Predictions of a model fitted to DFT for materials that may not exist (not simulated directly)

Calculations on CsRb2LiSi4Ge6 (space group C2/c) with ML-HSE06 yield a predicted band-gap energy of 1.32 eV.

With ML-HSE06, we obtain for the (110) surface of CeSc3Ni2As4 (space group Pnma) (from the bulk band edges) a VBM depth below vacuum of 4.06 eV.

Calculations on Bi/Te site exchange in BiGeTe3 (space group P-31m, trigonal) (charge: 0) with ML-r2SCAN+rVV10 yield a formation energy of a pair of neighbouring anti-site defects of 1.34 eV.

With ML-HSE06 on a learned potential's paths, we obtain for vacancy-mediated gallium self-diffusion in B3Cu6Ga3S15Tm2 (space group P-1, triclinic) (ion charge: 1, path: the easiest) a migration energy of 1.18 eV.

Calculations on Ga2Rb5Se6TaTe (space group R3m, rhombohedral) with ML-r2SCAN+rVV10 yield an effective mass (holes) of 4.0 mₑ.

With ML-r2SCAN+rVV10, we obtain for GaMn5 (01-14) (space group P-3m1, trigonal) a surface energy of 1.74 J/m^2.

With ML-r2SCAN+rVV10, we obtain for Rb3Al2GeSb3 (space group P31c) a K_0 of 26.1 GPa.

Calculations on KO4RbTe (space group Ama2, orthorhombic) with ML-HSE06 yield a predicted band-gap energy of 4.75 eV.